Surrogate-model predictions for known or invented materials (not simulated directly)

Compound & Space group & Case & Theory & Remark & Result \\
\hline
copper(II) niobate & No. 65 & (100) facet & ML-r²SCAN+U+rVV10 & - & ionisation energy 7.2 eV \\
Ba8Al2PbO12 & P1 & - & ML-r2SCAN & - & hole effective mass 5 m0 \\
Ga$_8$FeNi$_7$Rh$_{24}$ & No. 12 & - & ML-r2SCAN & - & estimated bandgap 0.0 eV \\
amorphous HfO$_2$-Ta$_2$O$_5$-ZrO$_2$ (molar ratio 75.7:8.1:16.2) & - & - & ML-r²SCAN+rVV10 & a learned potential made the glass & energy of formation ΔE$_f$ -3.6 eV/atom \\
AlGeS & No. 166 & - & ML-r²SCAN+rVV10 & without LO-TO splitting & maximum zone-center phonon frequency (no LO-TO splitting) 460 1/cm \\
Nb$_2$P$_2$CSe$_2$S$_4$ & No. 71 & - & ML-r²SCAN+D4 & - & rigidity modulus 20 GPa \\
amorphous SiO2/HfO2 with an oxide layer of 50% Gd and 50% Sm, at 3.6×10¹⁴ cations/cm² & - & - & ML-r2SCAN & a learned potential made the glass; this method failed a lab check; the HfO2 is largely crystalline & change in threshold voltage -0.48 V \\
interface of GaSb with In$_{0.3125}$Al$_{0.3125}$Ga$_{0.375}$Sb on InAs(001) & - & - & ML-HSE06+SOC & this method failed a lab check & VBM of GaSb relative to In$_{0.3125}$Al$_{0.3125}$Ga$_{0.375}$Sb 0.0 eV \\